Machine-learning estimates, not calculations

estimated HSE06 gives vanadium migration by the interstitial mechanism in Y2O3 (Ia-3) (bixbyite, charge +1) a migration barrier of 1.62 eV.

ML-estimated HSE06 gives vacancy-assisted diffusion of substitutional La on Y sites in rhombohedral YOF (charge state -3) a migration barrier of 3.09 eV.

estimated r²SCAN gives Sn interstitial migration in cuprite Cu2O (charge state +4) a migration barrier of 1.05 eV.

ML-predicted r²SCAN predicts that W interstitial migration in tetragonal ZrO2 (charge state 0) has a migration barrier of 2.02 eV.

ML-r²SCAN predicts that Cr migration by the interstitial mechanism in GaN (P63mc) (wurtzite, charge +1) has a migration barrier of 1.5 eV.

surrogate HSE06 gives Ga interstitial migration in bixbyite In2O3 (charge state +3) a migration barrier of 1.03 eV.

surrogate HSE06 gives vacancy-assisted diffusion of substitutional P on Hf sites in polar orthorhombic HfO2 (charge state -3) a migration barrier of 3.45 eV.

ML-predicted r²SCAN gives Hf interstitial migration in zinc blende ZnS (charge state +2) a migration barrier of 1.2 eV.

ML-r²SCAN gives vacancy-assisted diffusion of substitutional Li on N sites in rock salt TiN a migration barrier of 3.3 eV.

ML-r²SCAN predicts that Fe interstitial migration in ordered ferroelectric HfZrO4 (charge state +1) has a migration barrier of 1.97 eV.

estimated HSE06 predicts that vacancy-assisted diffusion of substitutional H on C sites in diamond-cubic C (charge state -2) has a migration barrier of 3.9 eV.

ML-estimated HSE06 gives B interstitial migration in rutile GeO2 (charge state +3) a migration barrier of 0.99 eV.

ML-HSE06 gives In interstitial migration in zircon-type ZrSiO4 (charge state +3) a migration barrier of 0.47 eV.

ML-predicted r²SCAN predicts that vacancy-assisted diffusion of substitutional La on Zn sites in zinc blende ZnTe (charge state -1) has a migration barrier of 1.66 eV.

ML-HSE06 gives Ta interstitial migration in ordered zinc blende SiGe (charge state +3) a migration barrier of 1.96 eV.

surrogate HSE06 gives S interstitial migration in rhombohedral LaAlO3 (charge state +2) a migration barrier of 1.52 eV.

surrogate HSE06 predicts that Si migration by the interstitial mechanism in SnO2 (P42/mnm) (rutile, charge 0) has a migration barrier of 0.95 eV.

ML-r²SCAN predicts that As interstitial migration in θ-Al2O3 (charge state +3) has a migration barrier of 1.23 eV.

estimated r²SCAN gives I migration by the vacancy mechanism in Si2N2O (Cmc21) (orthorhombic, on N's site, paired with a vacancy of N, charge +3) a migration barrier of 4.17 eV.

ML-estimated r²SCAN gives Y migration by the interstitial mechanism in ZnSe (F-43m) (zinc-blende, charge +1) a migration barrier of 1.15 eV.

surrogate r²SCAN predicts that P interstitial migration in anatase TiO2 (charge state -1) has a migration barrier of 1.42 eV.

estimated HSE06 predicts that vacancy-assisted diffusion of substitutional Na on Sc sites in bixbyite Sc2O3 (charge state -5) has a migration barrier of 2.36 eV.

surrogate r²SCAN gives W interstitial migration in zinc blende InP (charge state +2) a migration barrier of 1.31 eV.

ML-r²SCAN predicts that vacancy-assisted diffusion of substitutional Zn on Si sites in 3C-SiC (charge state -2) has a migration barrier of 3.84 eV.

estimated HSE06 gives Sn migration by the interstitial mechanism in LiTaO3 (R3c) (rhombohedral, charge +4) a migration barrier of 2.99 eV.

estimated r²SCAN predicts that Fe interstitial migration in garnet Y3Al5O12 (charge state +1) has a migration barrier of 0.48 eV.

ML-HSE06 gives Br interstitial migration in β-Si3N4 (charge state +3) a migration barrier of 0.56 eV.

surrogate HSE06 predicts that Co interstitial migration in zinc blende GaP (charge state +1) has a migration barrier of 0.72 eV.

ML-r²SCAN gives Si interstitial migration in zinc blende BAs (charge state +2) a migration barrier of 1.57 eV.

surrogate r²SCAN predicts that vacancy-assisted diffusion of substitutional Mg on N sites in WC-type TaN has a migration barrier of 4.8 eV.

surrogate r²SCAN gives vacancy-assisted diffusion of substitutional Y on Si sites in diamond-cubic Si (charge state -2) a migration barrier of 2.49 eV.

surrogate HSE06 gives Nb migration by the interstitial mechanism in ZnO (P63mc) (wurtzite, charge +5) a migration barrier of 1.67 eV.